Neural-network predictions for possibly hypothetical materials.

Calculations on titanium in copper at 450 K with ML-DFT (r2SCAN) yield a free energy of segregation to grain boundaries of -0.46 eV.
With ML-r2SCAN+rVV10, we obtain for amorphous arsenic-tellurium-selenium (5 at.% As, 6 at.% Te and 89 at.% Se) (remark: a learned potential made the glass) a formation energy of 0.09 eV/atom.
With ML-DFT (r2SCAN), we obtain for AgInSbS4 in Imma, #74 a formation energy of -0.41 eV/atom.
With an ML model of a learned potential, we obtain for amorphous Si60Y21Mg19 oxynitride with 5% N a density of 3.11 g/cm³.
With ML-r2SCAN+rVV10 with HSE06 band edges, we obtain for Fm-3m RbCl(100)/Fm-3m SrTe(100) a valence offset (film less substrate) of -3.64 eV.
Calculations on Ge3UO7 in Cmcm, #63 with ML-DFT (r2SCAN) yield an estimated band gap of 1.09 eV.
With ML-r2SCAN+rVV10, we obtain for ordered NiTe1.5Se0.5 in P6_3mc, #186 an estimated band gap of 0.00 eV.
Calculations on Y8C5 in C2/m, #12 with ML-DFT (r2SCAN) yield an estimated band gap of 0.00 eV.